Pnma Co2Si(100) on I-43m Ca4Al6O13(100)
functional: ML-r2SCAN+rVV10
remark: this method failed a lab check
interfacial work of separation: 1.44 J/m²

I4/mmm In(110) on Fm-3m RbCl(100)
functional: ML-r2SCAN+rVV10
remark: this method failed a lab check
interfacial work of separation: 0.24 J/m²

trigonal Sb₂Te(0001)/hexagonal CdSe(112̄0) stack
functional: ML-r2SCAN+rVV10
remark: this method failed a lab check
interfacial work of separation: 0.31 J/m²

orthorhombic La₂TiO₅(001)/orthorhombic BaPbO₃(121) stack
functional: ML-r2SCAN+rVV10
remark: this method failed a lab check
interfacial work of separation: 1.60 J/m²

tetragonal Mn₂Au(001)/half-Heusler LiAlGe(100) stack
functional: ML-r2SCAN+rVV10
remark: this method failed a lab check
interfacial work of separation: 2.40 J/m²

hexagonal Co(0001)/rhombohedral ZrCl₂(0001) stack
functional: ML-r2SCAN+rVV10
remark: this method failed a lab check
interfacial work of separation: 0.46 J/m²

hexagonal Ti(0001)/tetragonal BaHfN₂(001) stack
functional: ML-r2SCAN+rVV10
remark: this method failed a lab check
interfacial work of separation: 1.63 J/m²

cubic KMgF₃(100)/orthorhombic Pb₂OClF(010) stack
functional: ML-r2SCAN+rVV10
remark: this method failed a lab check
interfacial work of separation: 0.34 J/m²

rock-salt TbN(100)/rhombohedral Si(112̄0) stack, fit 2
functional: ML-r2SCAN+rVV10
remark: this method failed a lab check
interfacial work of separation: 1.49 J/m²

Pm-3m CsAu(100) on Fm-3m Au(111), fit 3
functional: ML-r2SCAN+rVV10
remark: this method failed a lab check
interfacial work of separation: 1.37 J/m²

bcc Li(110)/hexagonal Cd(101̄0) stack, fit 4
functional: ML-r2SCAN+rVV10
remark: this method failed a lab check
interfacial work of separation: 1.40 J/m²

tetragonal SnF₄(001)/orthorhombic Ag₂BaSnS₄(010) stack
functional: ML-r2SCAN+rVV10
remark: this method failed a lab check
interfacial work of separation: 0.40 J/m²

marcasite-type CuSe₂(010)/orthorhombic SiSe₂(110) stack
functional: ML-r2SCAN+rVV10
remark: this method failed a lab check
interfacial work of separation: 0.20 J/m²

rhombohedral B₆As(011̄2)/orthorhombic PtF₄(110) stack, fit 3
functional: ML-r2SCAN+rVV10
remark: this method failed a lab check
interfacial work of separation: 3.76 J/m²

cubic SrO(100)/orthorhombic PbCl₂(001) stack, fit 2
functional: ML-r2SCAN+rVV10
remark: this method failed a lab check
interfacial work of separation: 0.58 J/m²

orthorhombic Ru₅Si₃(010)/TiSi₂(010) [Cmcm] stack
functional: ML-r2SCAN+rVV10
remark: this method failed a lab check
interfacial work of separation: 4.53 J/m²